Machine-learning estimates, not calculations

{"compound": "orthorhombic PtSi (100)/orthorhombic RuB2 (001) interface", "method": "ML-r2SCAN+rVV10", "work of separation [J/m²]": 3.63}